Neural-network predictions for possibly hypothetical materials (not simulated directly)

ML-r2SCAN with HSE06 band edges run on Ca2TeF2 (space group I4/mmm), missing fluorine atom (v_{F}), in the growth that favours it most (remark: further charges may be stable) finished: formation energy at the VBM for charge state 0 = 0.7 eV
ML-r2SCAN with HSE06 band edges run on Ga2SiSe (space group I-42d), Al on Si's site, in the growth that favours it most (remark: further charges may be stable) finished: formation energy at the VBM for charge state 0 = 1.3 eV
ML-r2SCAN+rVV10 with HSE06 band edges run on ordered Mg0.5Hg0.5Te (space group P3m1), tin substitutional on magnesium (Sn_{Mg}), in the growth that favours it most (remark: further charges may be stable) finished: formation energy at the VBM for charge state 0 = 0.7 eV
ML-r2SCAN with HSE06 band edges run on CdGa2O4 (space group R32), missing gallium atom (v_{Ga}), in the growth that favours it most (remark: further charges may be stable) finished: formation energy at the VBM for charge state 0 = 5.8 eV